CdAs₂ [I4₁22], C(As), defect formation energy minimized over growth conditions
functional: ML-r2SCAN+rVV10 with HSE06 band edges
remark: further charges may be stable
defect formation energy with EF halfway between the VBM and CBM: 3.27 eV

Mg₃HgS₄ [P4̄3m], Cr(Mg), defect formation energy minimized over growth conditions
functional: ML-r2SCAN with HSE06 band edges
remark: further charges may be stable
defect formation energy with EF halfway between the VBM and CBM: 1.33 eV

AgCuGa₂O₄ [P6̄m2], Cu(Ag), defect formation energy minimized over growth conditions
functional: ML-r2SCAN with HSE06 band edges
remark: further charges may be stable
defect formation energy with EF halfway between the VBM and CBM: -0.06 eV

PbZrS₃ [Pnma], Hf(Zr)
functional: an ML model of the study of a defect (r2SCAN, against HSE06's band edges)
remark: further charges may be stable
mid-gap defect formation energy in the most favourable chemical-potential limit: 0.02 eV